Estimates, from a fitted model

Columns: ML-estimated highest phonon frequency [cm⁻¹]; ML-estimated formation energy [eV/atom]
Cr2CdTe4 (chromium cadmium telluride) (Fd-3m): 242 -0.44
P4SN3: 1029 -0.08
SnBr3 (tin bromide): 226 -0.8
KCo0.05Os1.65As2 (potassium cobalt osmium arsenide): 323 -0.24
NaCBrO: 1756 -1.2
Cu2MgWO6 (P21/c): 860 -1.9
CrInSe3 (chromium indium selenide): 279 -0.68
Cu3IrRu2O9 (copper iridium ruthenium oxide): 681 -1.0